Surrogate-model predictions

* wurtzite GaN, Ta on Ga's site next to Ti on Ga's site: surrogate HSE06 binding energy (positive if they attract) (Ta_Ga(+1) + Ti_Ga(+1) → Ta_Ga–Ti_Ga(+2)) -0.11 eV
* wurtzite AlN, 1NN complex of the S_N substitutional defect with the O interstitial: estimated HSE06 equilibrium binding energy at the valence band's top -0.27 eV
* 4H-SiC, first-neighbour pair formed by a single Mg atom replacing Si and substitutional Ge on the C site: ML-HSE06 binding energy (positive if they attract) (Fermi level at the valence band's top) 1.43 eV
* rutile SnO2 [P42/mnm], Sb substituting for Sn in the first coordination shell of the C_O substitutional defect: ML-predicted HSE06 complex binding energy for total charge 0 0.91 eV
* beta-Ga2O3, Ca substituting for Ga paired with La at a Ga site: ML-HSE06 stabilization energy of the pair in Ca_Ga(-1) + La_Ga(0) → Ca_Ga–La_Ga(-1) 0.04 eV
* zinc-blende GaAs, nearest-neighbor pair of a Hf atom occupying a Ga site and C in place of one As atom: ML-estimated HSE06 pair binding energy at total charge 0 0.5 eV
* polar orthorhombic HfO2, As-on-Hf substitution and Re at a site normally held by Hf side by side: surrogate HSE06 fixed-charge binding energy for As_Hf(-3) + Re_Hf(-1) → As_Hf–Re_Hf(-4) 0.17 eV
* hexagonal BN, complex of one Ga atom in place of a host N atom and the H_i defect at nearest-neighbour separation: estimated HSE06 pair binding energy for a Fermi level at mid-gap 2.14 eV